Neural-network predictions for possibly hypothetical materials (not first-principles results)

Calculations on C_O in SrSiO3 [P-1] with ML-r²SCAN with HSE06 band edges (remark: further charges may be stable) yield a transition level above valence band (0/-1) of 3.64 eV.
Calculations on C_Te in Na8N2Te [I4_1md] with ML-DD-RSH-CAM (remark: further charges may be stable) yield a transition level above valence band (0/-1) of 2.29 eV.
Calculations on Ga_Sn in CuAlSnSe4 [I-4] with ML-HSE06 (remark: further charges may be stable) yield a transition level above valence band (0/-1) of 0.07 eV.
Calculations on Be_Zr in Pb5ZrTi4O15 [Cmm2] with ML-r²SCAN with HSE06 band edges (remark: further charges may be stable) yield a transition level above valence band (0/-1) of 0.31 eV.
With ML-HSE06, we obtain for S_Zn in Zn4HgS5 [I-4m2] (remark: further charges may be stable) a transition level above valence band (0/-1) of 1.73 eV.
Calculations on O on F's site in Sr2Mg3F10 [C2/m] with ML-HSE06 (remark: further charges may be stable) yield a transition level above valence band (0/-1) of 4.35 eV.
With ML-r²SCAN+rVV10 with HSE06 band edges, we obtain for Fe on Nb's site in Rb2AgNbS4 [Fddd] (remark: further charges may be stable) a transition level above valence band (0/-1) of 1.55 eV.
Calculations on Te_Ga in AgZnGaTe3 [C222_1] with ML-r²SCAN with HSE06 band edges (remark: further charges may be stable) yield a transition level above valence band (0/-1) of 0.69 eV.
Calculations on Sn_Se in Cu3PSe4 [Pmn2_1] with ML-r²SCAN with HSE06 band edges (remark: further charges may be stable) yield a transition level above valence band (0/-1) of 0.52 eV.
With ML-DD-RSH-CAM, we obtain for Li_Sr in Sr3P6O6N8 [P-3] (remark: further charges may be stable) a transition level above valence band (0/-1) of 1.22 eV.
Calculations on Cl_O in Au2O(SeO3)2 [Pba2] with ML-HSE06 (remark: further charges may be stable) yield a transition level above valence band (0/-1) of 2.43 eV.
Calculations on Np vacancy in Rb3NpPu2Te6 [C2/m] with ML-HSE06 (remark: further charges may be stable) yield a transition level above valence band (0/-1) of 0.39 eV.
Calculations on Ti_Nb in K3NbSe4 [Pnma] with ML-r²SCAN+rVV10 with HSE06 band edges (remark: further charges may be stable) yield a transition level above valence band (0/-1) of 0.81 eV.
Calculations on Mg_Cd in CdTe [F-43m] with ML-HSE06 (remark: further charges may be stable) yield a transition level above valence band (0/-1) of 2.04 eV.
With ML-DD-RSH-CAM, we obtain for Sb_Se in RbAgSe4 [P2_12_12_1] (remark: further charges may be stable) a transition level above valence band (0/-1) of 1.27 eV.
Calculations on V_Se in CuGa3Se5 [C222] with ML-HSE06 (remark: further charges may be stable) yield a transition level above valence band (0/-1) of 1.30 eV.
With ML-HSE06, we obtain for Sc on Ga's site in Sc5Ga5S4O6 [C2/m] (remark: further charges may be stable) a transition level above valence band (0/-1) of 1.19 eV.
Calculations on N on O's site in CaSc2TiO6 [R3] with ML-DD-RSH-CAM (remark: further charges may be stable) yield a transition level above valence band (0/-1) of 2.99 eV.
Calculations on N on O's site in Ba2ZrTiO6 [Fm-3m] with ML-HSE06 (remark: further charges may be stable) yield a transition level above valence band (0/-1) of 1.61 eV.
Calculations on H_i in Ag8TaV7O24 [R3] with ML-HSE06 (remark: further charges may be stable) yield a transition level above valence band (0/-1) of 2.74 eV.
With ML-DD-RSH-CAM, we obtain for Li_Zn in BaZnP2O7 [P-1] (remark: further charges may be stable) a transition level above valence band (0/-1) of 2.49 eV.
With ML-DD-RSH-CAM, we obtain for Sc on Hf's site in HfO2 [Pbcn] (remark: further charges may be stable) a transition level above valence band (0/-1) of 1.75 eV.
With ML-HSE06, we obtain for Mg on Ga's site in Ga2Te3 [C2/m] (remark: further charges may be stable) a transition level above valence band (0/-1) of 0.08 eV.
With ML-DD-RSH-CAM, we obtain for V_S in Cu2Ga2SeS3 [C2] (remark: further charges may be stable) a transition level above valence band (0/-1) of 2.04 eV.
With ML-r²SCAN+rVV10 with HSE06 band edges, we obtain for Li on Cd's site in Ag2CdSnS4 [I-42m] (remark: further charges may be stable) a transition level above valence band (0/-1) of 0.06 eV.
With ML-DD-RSH-CAM, we obtain for H_i in Sc6WO12 [R-3] (remark: further charges may be stable) a transition level above valence band (0/-1) of 5.08 eV.
Calculations on V_Hg in Cu2HgSnTeS3 [P1] with ML-HSE06 (remark: further charges may be stable) yield a transition level above valence band (0/-1) of 0.06 eV.
With ML-HSE06, we obtain for B_In in MgZrIrIn [F-43m] (remark: further charges may be stable) a transition level above valence band (0/-1) of 0.90 eV.
Calculations on Pd_As in CaAs2O6 [P-31m] with ML-r²SCAN with HSE06 band edges (remark: further charges may be stable) yield a transition level above valence band (0/-1) of 2.72 eV.
Calculations on Zr_Y in Y2O3 [Ia-3] with ML-r2SCAN (remark: further charges may be stable) yield a transition level above valence band (0/-1) of 5.19 eV.
Calculations on interstitial H in BaWTeO5F2 [P21/c] with ML-r²SCAN with HSE06 band edges (remark: further charges may be stable) yield a transition level above valence band (0/-1) of 4.09 eV.
Calculations on Ni_Sc in Sc4C3 [I-43d] with ML-HSE06 (remark: further charges may be stable) yield a transition level above valence band (0/-1) of 0.00 eV.